Surrogate-model predictions

Task: estimate the estimated HSE06 result for a hydrogen interstitial defect next to an arsenic-on-gallium substitution (H_i–As_Ga) in β-Ga2O3 (remark: shallow levels aren't counted).
Answer: transition level above valence band (+3/+1) 2.36 eV

Task: estimate the ML-predicted HSE06 result for a strontium-on-lanthanum substitution next to a carbon-on-oxygen substitution (SrLa–CO) in A-La2O3 (remark: shallow levels aren't counted).
Answer: transition level above valence band (+5/+3) 2.65 eV

Task: estimate the surrogate HSE06 result for a manganese-on-indium substitution next to an aluminum-on-zinc substitution (MnIn–AlZn) in InGaZnO4 (P2/m) (long-range-ordered alloy) (remark: shallow levels aren't counted).
Answer: transition level above valence band (+2/+1) 0.57 eV

Task: estimate the surrogate HSE06 result for a vanadium interstitial defect next to a substitutional cadmium atom in c-Si (remark: shallow levels aren't counted).
Answer: transition level above valence band (+1/0) 0.37 eV